Machine-learning estimates, not calculations

- Pt(100) (Fm3̄m) on a ZnIn₂Se₄(001) (I4̄) substrate: surrogate r2SCAN+rVV10 (remark: this method failed a lab check: work of separation) work of separation 1.98 J/m²